Output of a DFT surrogate for real and hypothetical materials (not first-principles results).

Q: What does ML-r²SCAN+U give for the Ca_Zn–Zn_Ca double antisite in Ca$_3$ZnNiO$_6$ [C2/c] (charge: 0)?
A: The formation energy of a pair of neighbouring anti-site defects is 1.9 eV.

Q: What does ML-DFT (r2SCAN) give for the Sc_Ta–Ta_Sc double antisite in ScTaO$_4$ [P-31m] (charge: 0)?
A: The formation energy of a pair of neighbouring anti-site defects is 1.2 eV.

Q: What does ML-r²SCAN+rVV10 give for the Bi_As–As_Bi double antisite in ZnGaBiAs$_2$S$_4$ [P-1] (charge: 0)?
A: The formation energy of a pair of neighbouring anti-site defects is 0.6 eV.

Q: What does ML-DFT (r2SCAN) give for In and Ga on each other's sites in Al3In2GaAg6Se12 [Cmc21] (charge: 0)?
A: The formation energy of a pair of neighbouring anti-site defects is 0.0 eV.

Task: estimate the ML-DFT (r2SCAN) result for Au and Ir on each other's sites in Sr2IrAuN [P4/mmm] (charge: 0).
Answer: formation energy of a pair of neighbouring anti-site defects 2.7 eV

Task: estimate the ML-DFT (r2SCAN) result for the Mg_Sr–Sr_Mg double antisite in Mg$_2$SrCu$_3$F$_{14}$ [C2/c] (charge: 0).
Answer: formation energy of a pair of neighbouring anti-site defects 2.0 eV

Q: What does ML-DFT (r2SCAN) give for the Pd_Ti–Ti_Pd double antisite in TiPd$_3$ [Pm-3m] (charge: 0)?
A: The formation energy of a pair of neighbouring anti-site defects is 1.3 eV.

Q: What does ML-r²SCAN+rVV10 give for the Si_O–O_Si double antisite in SiO$_2$ [P4$_2$/nmc] (charge: 0)?
A: The formation energy of a pair of neighbouring anti-site defects is 12.5 eV.

Q: What does ML-DFT (r2SCAN) give for the Mg_Zn–Zn_Mg double antisite in ordered Mg$_{0.5}$Zn$_{0.5}$Sb$_2$ [P2$_1$/c] (charge: 0)?
A: The formation energy of a pair of neighbouring anti-site defects is 0.1 eV.

Q: What does ML-DFT (r2SCAN) give for the Al_Nb–Nb_Al double antisite in AlNbO$_4$ [Pbcn] (charge: 0)?
A: The formation energy of a pair of neighbouring anti-site defects is 1.2 eV.

Task: estimate the ML-DFT (r2SCAN) result for the La_Sn–Sn_La double antisite in La$_2$Ni$_2$Sn [P4/mbm] (charge: 0).
Answer: formation energy of a pair of neighbouring anti-site defects 1.8 eV

Q: What does ML-DFT (r2SCAN) give for H and N on each other's sites in C10H16N4O2 [P-1] (charge: 0)?
A: The formation energy of a pair of neighbouring anti-site defects is 1.0 eV.

Task: estimate the ML-r²SCAN+rVV10 result for the Fe_S–S_Fe double antisite in FeTa$_2$S$_6$ [P-31m] (charge: 0).
Answer: formation energy of a pair of neighbouring anti-site defects 4.2 eV

Task: estimate the ML-r²SCAN+rVV10 result for Al and Sr on each other's sites in Sr3AlSb3 [Cmce] (charge: 0).
Answer: formation energy of a pair of neighbouring anti-site defects 3.1 eV

Task: estimate the ML-DFT (r2SCAN) result for the Pd_Co–Co_Pd double antisite in Nb$_8$Co$_2$PdSb$_4$ [I-42m] (charge: 0).
Answer: formation energy of a pair of neighbouring anti-site defects 0.1 eV

Task: estimate the ML-r²SCAN+rVV10 result for the Ag_Sb–Sb_Ag double antisite in AgSbSe$_3$ [R3m] (charge: 0).
Answer: formation energy of a pair of neighbouring anti-site defects 0.4 eV

Task: estimate the ML-DFT (r2SCAN) result for the Pt_Ge–Ge_Pt double antisite in Sr$_2$PtGe$_3$ [Fmmm] (charge: 0).
Answer: formation energy of a pair of neighbouring anti-site defects 0.7 eV

Task: estimate the ML-r²SCAN+rVV10 result for the Te_Zr–Zr_Te double antisite in Zr$_2$Te$_3$ [R-3] (charge: 0).
Answer: formation energy of a pair of neighbouring anti-site defects 5.9 eV

Q: What does ML-DFT (r2SCAN) give for Ge and Cu on each other's sites in PrCuGe [Pmmn] (charge: 0)?
A: The formation energy of a pair of neighbouring anti-site defects is 1.1 eV.

Task: estimate the ML-DFT (r2SCAN) result for the La_In–In_La double antisite in La$_2$In$_7$Te$_3$Rh$_{21}$ [P4/nmm] (charge: 0).
Answer: formation energy of a pair of neighbouring anti-site defects 1.1 eV

Task: estimate the ML-DFT (r2SCAN) result for the C_S–S_C double antisite in Zr$_2$U$_4$V$_2$CS$_3$ [P6$_3$/mmc] (charge: 0).
Answer: formation energy of a pair of neighbouring anti-site defects 1.5 eV

Q: What does ML-DFT (r2SCAN) give for the Sc_La–La_Sc double antisite in LaSc$_4$Te$_6$ [Cmcm] (charge: 0)?
A: The formation energy of a pair of neighbouring anti-site defects is 1.1 eV.

Q: What does ML-r²SCAN+rVV10 give for the Ga_In–In_Ga double antisite in InGa$_2$P$_3$ [P2$_1$/c] (charge: 0)?
A: The formation energy of a pair of neighbouring anti-site defects is -0.1 eV.

Q: What does ML-DFT (r2SCAN) give for the Ga_Mn–Mn_Ga double antisite in La$_2$AgMn$_4$Ga$_3$ [P-4m2] (charge: 0)?
A: The formation energy of a pair of neighbouring anti-site defects is 0.2 eV.